Surrogate-model predictions for materials that may not exist

Compound & Symmetry & Functional & Remark & Result \\
\hline
ScIr on Ge(110) & - & ML-r²SCAN with HSE06 band edges & this method failed a lab check & n-SBH 0.39 eV \\
Na2WSeS2 & P-3m1 & ML-r²SCAN and r²SCAN+rVV10 & - & ion-clamped dielectric constant 8.4 \\